Rough figures, taken from calculations and perturbed at random.

The table lists the approximate HSE06 pairing energy (> 0 is attractive) for (Ge_Zr–N_O)⁻ formed from Ge_Zr⁰ + N_O⁻ for Ge on Zr's site next to N on O's site in monoclinic ZrO2 (P21/c) as about 0.8 eV.
The approximate r2SCAN number for the highest TS energy among impurity hops of Ge migration by the vacancy mechanism in Ta (Im-3m, bcc, on Ta's site, paired with a vacancy of Ta) is 0.81 eV.
The approximate r2SCAN prediction for the vacancy formation energy (VFE) of vacancy-mediated zinc diffusion on the nickel sublattice in Ni is 1.27 eV.
Checked the approximate r2SCAN+rVV10 work of separation W_sep for TiSi2 (001) [Fddd] on InPS4 (100) (remark: this method failed a lab check: work of separation) and got about 0.90 J/m².
The approximate r2SCAN functional places the free energy of grain boundary segregation for Rh alloyed with Pd (T = 450 K) at -0.1 eV.
In the approximate r2SCAN description of vacancy-mediated silicon diffusion on the gallium sublattice in GaN (charge state -2), the highest TS energy among impurity hops is 3.35 eV.
With the approximate HSE06 functional, the E_c − ε(0/−) for the complex formed by sulfur at a substitutional site and a lattice vacancy (S_C–V_C) in C (Fd-3m, no. 227) works out to about 1.80 eV.
If approximate r2SCAN is used for vacancy-mediated oxygen diffusion on the nitrogen sublattice in WC-type TaN (P-6m2, no. 187), the resulting barrier to migration along the (0 0 1) plane is about 3.94 eV.
Our approximate HSE06 estimate of the metastable E_c − ε(−/2−) for the complex formed by oxygen-site nitrogen and lanthanum-site zirconium (N_O–Zr_La) in A-La2O3 is 0.69 eV.
Applied to zinc occupying germanium or silicon sites at the interface of silicon grown on (001)-oriented Si0.75Ge0.25 (incorporated dose: 1.66x10^14 at/cm2) (remark: the alloy is an ordered stand-in), approximate r2SCAN gives the segregation energy from bulk Si0.75Ge0.25 as -0.05 eV.
In this work, the conduction band offset ΔE_c (positive if lower in the substrate) for a SrH2 (001)/BaTiSi3O9 (0001) stack at the approximate r2SCAN+rVV10 with HSE06 band edges level is about 1.42 eV.
What does approximate r2SCAN+rVV10 with HSE06 band edges give for the valence band offset ΔE_v (positive if lower in the substrate) of F-43m AlAs(100) on Fm-3m BaS(100)? about 0.47 eV.
Based on approximate HSE06, the ε(0/−) − E_v for Zr on Ga's site next to a vacancy of O in beta-Ga2O3 (C2/m) (remark: at or just beyond a band edge in HSE06) is estimated at about 4.62 eV.
